Task: estimate the ML-r2SCAN meta-GGA result for Ca9Cd6InAs7Se7 (P-1).
Answer: estimated least direct gap 1.00 eV

Q: What does ML-r2SCAN with HSE06 band edges give for a Zn interstitial (Zn(i)) in zinc telluride (ZnTe) (P63mc) (under the most favorable growth conditions for the defect) (remark: further charges may be stable)?
A: The formation energy with Fermi level at valence band top (charge +1) is 1.42 eV.

Task: estimate the ML-r2SCAN+rVV10 result for calcium indium phosphide (Ca3InP3) (Cm).
Answer: distance to the next conduction band 0.26 eV

Q: What does ML-r2SCAN+SOC give for PbAs2O4 (P21/c)?
A: The r2SCAN gap with the coupling is 3.27 eV.

Q: What does ML-r2SCAN meta-GGA give for Ni3AsPd9 (I4/mmm)?
A: The volume is 14.1 Å³/atom.

Q: What does ML-r2SCAN meta-GGA give for Sr2CaIrO6 (Fm-3m)?
A: The vibrational free energy (298 K) is 19 meV/atom.

Task: estimate the ML-r2SCAN+rVV10 result for La2GeSe (C2/c).
Answer: reflectance (650 nm) 32.7 %

Task: estimate the ML-r2SCAN meta-GGA result for Ta4AuIn (P4/mmm).
Answer: sunlight absorbed by an opaque piece 42.8 %

Task: estimate the ML-HSE06 hybrid DFT result for potassium ruthenium oxide (K2RuO5) (P1).
Answer: estimated least direct gap 2.07 eV

Q: What does ML-r2SCAN with HSE06's shift give for amorphous La2O3–SiO2–TiO2–ZrO2 (48.1 mol% La2O3, 29.6 mol% SiO2, 13.3 mol% TiO2, 8.9 mol% ZrO2) (remark: a learned potential made the glass; this method failed a lab check)?
A: The refractive index at 633 nm is 1.992.

Q: What does ML-r2SCAN meta-GGA give for AgInSeS (I212121)?
A: The total infrared intensity is 827 km/mol.

Task: estimate the ML-r2SCAN meta-GGA result for gallium niobium oxide (GaNbO4) (Pca21).
Answer: electron density of states mass 3.8 m_e

Q: What does ML-r2SCAN meta-GGA give for GaMg5 intermetallic (P4/mmm)?
A: The density is 2.50 g/cm³.

Task: estimate the ML-r2SCAN+rVV10 result for Tl5I2Br3 (C2/m).
Answer: distance to the next valence band 0.384 eV

Q: What does ML-r2SCAN meta-GGA give for lanthanum indium fluoride (La4In4F9) (I-4m2)?
A: The reflectance (450 nm) is 34.3 %.

Q: What does ML-r2SCAN+U give for thallium barium plutonium bromide (TlBa2PuBr8) (I-4m2)?
A: The magnetic moment is 0.404 μB/atom.